crystal	space group	system	functional	remark	result
4H-SiC (000-1) covered by magnesium	-	-	ML-r2SCAN with HSE06 band edges	this method failed a lab check	electron barrier 1.4 eV
H-terminated diamond (111) covered by rhodium silicide	-	-	ML-r2SCAN with HSE06 band edges	this method failed a lab check	electron barrier 4.8 eV
monoclinic Ni27Zn3Nb4Ta2	Cm	-	ML-r2SCAN	-	estimated band gap 0.0 eV
monoclinic Rh12Y2Si7	Pm	-	ML-r2SCAN	-	formation energy -1.0 eV per atom
monoclinic Mo2LaCsO8	P2/c	-	ML-r2SCAN	without LO-TO splitting	highest zone-center phonon 946 cm⁻¹
hexagonal Ti15Zr4Te29O7	P63/mmc	-	ML-r2SCAN+rVV10	-	plasma frequency 1.0 eV
tetragonal In8Mg16Ag7LiSe32	I-42m	(101) face	ML-r2SCAN	-	surface energy 0.5 J/m²
melt-quenched amorphous As–Sb–S (26 at.% As, 48 at.% Sb and 26 at.% S)	-	-	an ML model of a learned potential	-	density 5.1 g/cm³
Sr6BiFe(ScO3)6	R-3	-	ML-r2SCAN+U and HSE06	-	electronic permittivity 4.1
GeS	Pnma	-	ML-QSGW	-	estimated band gap 2.1 eV
triclinic C7H8CuN4S2	P-1	-	ML-r2SCAN+rVV10	-	bulk modulus 16 GPa
SiGe (110) covered by MgAg	-	-	ML-r2SCAN with HSE06 band edges	this method failed a lab check	electron barrier 0.7 eV
Mg3FeGe2O8	Pmc21	-	ML-r2SCAN+U	-	hole mass 29 m_e
melt-quenched amorphous boron hafnium calcium oxide (Hf/(B+Hf+Ca) = 0.33, Ca/(B+Hf+Ca) = 0.33)	-	-	ML-r2SCAN+rVV10	a learned potential made the glass	density 5.1 g/cm³
melt-quenched amorphous silicon tungsten zinc bismuth oxide (W/(Si+W+Zn+Bi) = 0.22, Zn/(Si+W+Zn+Bi) = 0.07, Bi/(Si+W+Zn+Bi) = 0.07)	-	-	ML-r2SCAN	a learned potential made the glass	static dielectric constant 6.0
trigonal CaCd2As2 (10-11)/rhombohedral barium hexafluorotitanate (11-20) heterojunction	-	-	ML-r2SCAN+rVV10 with HSE06 band edges	-	valence offset (film less substrate) 6.1 eV